Machine-learning estimates, not calculations

Crystal, Space group, Case, Method, Remark, Result
HfZrO4, Pc, "Li_Hf-N_O pair, an ordered alloy", ML-HSE06, shallow levels aren't counted, ε(-2/-4) above the valence band maximum 2.84 eV
α-Al2O3, -, In_Al-Zr_Al pair, surrogate HSE06, shallow levels aren't counted, thermodynamic charge transition level (0/-1) from the valence band 6.54 eV
o-HfO2, Pca21, K_Hf-N_O complex, ML-HSE06, shallow levels aren't counted, position of the +1/0 level above the VBM 1.95 eV